Surrogate-model predictions for real and hypothetical materials:

We ran ML-r2SCAN+rVV10 on Hf$_{3}$Se$_{2}$ (2L) (remark: this method failed a lab check) and found that its work of separation is 0.502 J/m².
When RhOCl (2L) is calculated with ML-r2SCAN+rVV10 (remark: this method failed a lab check), the work of separation is 0.265 J/m².
We ran ML-r2SCAN+rVV10 on CuC$_{2}$NH$_{2}$Br (2L) (remark: this method failed a lab check) and found that its work of separation is 0.269 J/m².
We ran ML-r2SCAN+rVV10 on bilayer black P (remark: this method failed a lab check) and found that its work of separation is 0.374 J/m².
We ran ML-r2SCAN+rVV10 on Hf$_{3}$S$_{2}$ (2L) (remark: this method failed a lab check) and found that its work of separation is 0.496 J/m².
When bilayer CaSb2F12 is calculated with ML-r2SCAN+rVV10 (remark: this method failed a lab check), the work of separation is 0.252 J/m².
We ran ML-r2SCAN+rVV10 on V$_{2}$SbTe$_{2}$ (2L) (remark: this method failed a lab check) and found that its work of separation is 0.365 J/m².
When FePS$_{3}$ (2L) is calculated with ML-r2SCAN+rVV10 (remark: this method failed a lab check), the work of separation is 0.269 J/m².